{"compound": "YMg3Zn3Cu12", "space_group": "Pmmm", "method": "ML-r²SCAN", "remark": "probably metallic, and in good metals electrons carry most of the heat", "minimum lattice contribution to the thermal conductivity [W/m·K]": 0.94}
{"compound": "V4Zn2FeAu", "space_group": "P1", "method": "ML-r²SCAN", "remark": "probably metallic, and in good metals electrons carry most of the heat", "minimum lattice contribution to the thermal conductivity [W/m·K]": 0.94}